Properties predicted by machine learning for materials that may not exist (not simulated directly)

NiSnTeO6 [#163] by ML-r²SCAN+U => vibrational contribution to the free energy at 100 K 73 meV per atom
Pd3B (110) (Pnma)/CrN (100) (Fm-3m) interface by ML-r²SCAN+rVV10 with HSE06 band edges (remark: this method failed a lab check) => p-SBH 1.0 eV
Sr7AgGa5Te15 [P31c] by ML-r²SCAN+SOC => r²SCAN energy gap with spin-orbit interaction 0.9 eV
Au3Co [I4/mmm] by ML-DFT-r2SCAN => spin polarization of the density of states at the Fermi level -15 %